Surrogate-model predictions

With ML-r2SCAN+rVV10, we obtain for Pm-3m HfIr3(100) on Pa-3 RuTe2(100) (remark: this method failed a lab check: work of separation) a work of separation of 2.89 J/m². Calculations on P-3m1 CaZn2P2(0001) on Fm-3m ThO2(111) with ML-r2SCAN+rVV10 yield a work of separation of 1.49 J/m². With ML-r2SCAN+rVV10, we obtain for Pm-3m SrMg(100) on top of Fd-3m zinc gallate (100) (remark: this method failed a lab check: work of separation) a work of separation of 3.42 J/m². With ML-r2SCAN+rVV10, we obtain for I4/mcm Hf2Ge(112) on top of P63/mmc hafnium(0001) a work of separation of 4.13 J/m². With ML-r2SCAN+rVV10, we obtain for P213 zirconium oxysulfide (100) on top of I-4 CZTSe(001) a work of separation of 1.74 J/m². With ML-r2SCAN+rVV10, we obtain for Fddd TiGe2(111) on Pnma Ir2Si(001) a work of separation of 3.36 J/m². With ML-r2SCAN+rVV10, we obtain for Pm-3m ScAl3(110) on Fm-3m AgCl(110) (remark: this method failed a lab check: work of separation) a work of separation of 1.99 J/m². Calculations on Fm-3m scandium monosulfide (100) on top of P63/mcm Ta5N6(0001) with ML-r2SCAN+rVV10 yield a work of separation of 1.39 J/m². Calculations on F-43m GaAs(111)B on Amm2 La4O4Se3(100) with ML-r2SCAN+rVV10 yield a work of separation of 0.74 J/m². Calculations on the lead(II) oxide (001)/titanium(0001) interface with ML-r2SCAN+rVV10 (remark: this method failed a lab check: a work of adhesion's change between two substrates) yield a work of separation of 0.89 J/m². With ML-r2SCAN+rVV10, we obtain for Pm-3m YbHg(100) on Pm-3n Nb3Sn(100) a work of separation of 2.64 J/m². With ML-r2SCAN+rVV10, we obtain for R3c Ag3AsSe3(11-20) on Immm Sr2PdO3(001) a work of separation of 0.6 J/m². Calculations on I4/mcm CoSn2(101) on Fm-3m Pt(100) with ML-r2SCAN+rVV10 yield a work of separation of 3.4 J/m². With ML-r2SCAN+rVV10, we obtain for Fm-3m zirconium dodecaboride (111) on top of P6/mmm aluminum diboride (0001) a work of separation of 4.85 J/m². With ML-r2SCAN+rVV10, we obtain for Fm-3m Rb2Se(110) on Fm-3m CaF2(110) a work of separation of 0.66 J/m². With ML-r2SCAN+rVV10, we obtain for P213 PdGa(111) on top of P21/m Ir4Si5(001) a work of separation of 3.35 J/m².